Surrogate-model predictions

Q: What does surrogate r²SCAN+rVV10 give for ZrTe(10-10) on Y2C3(100)?
A: The work of separation is 1.28 J/m².

Task: estimate the surrogate r²SCAN+rVV10 result for Pm-3m CuAu3(100) on P63/mmc Cr2AlC(0001).
Answer: work of separation 3.86 J/m²

Q: What does surrogate r²SCAN+rVV10 give for Ti2C(111) on PtSi(100)?
A: The work of separation is 4.56 J/m².

Q: What does surrogate r²SCAN+rVV10 give for ScB2(10-11) on Zr2InN(10-10)?
A: The work of separation is 1.73 J/m².